formula  space group  functional  result
RuLa<sub>3</sub>Ge<sub>4</sub>  Pm  ML-DFT-PBEsol  Young's modulus of elasticity 95 GPa
MgSc<sub>4</sub>Ga<sub>4</sub>Hg<sub>3</sub>Se<sub>16</sub>  P-1  ML-r²SCAN+rVV10  Young's modulus of elasticity 52 GPa
RuRh<sub>2</sub>Ga<sub>4</sub>  I4/mmm  ML-DFT-r2SCAN  reflectivity (633 nm) 55 %
SrRuAgGa2  P4/mmm  ML-DFT-r2SCAN  solar absorptance at zero transmittance 59 %